Estimates for ideal, clean interfaces

compound, theory, remark, work of separation per unit area [J m⁻²]
SrSn2As2 (0001) deposited on As2Te3 (001), ML-predicted r2SCAN+rVV10, this method failed a lab check: work of separation, 0.4
I-42m V3S(101) on P63/mmc AuSn(10-10), ML-predicted r2SCAN+rVV10, -, 2.3
Sr3P2O8 (0001) deposited on KLaTe2 (0001), ML-predicted r2SCAN+rVV10, -, 0.52
Nb (100) deposited on Hf3AlN (001), ML-predicted r2SCAN+rVV10, -, 3.96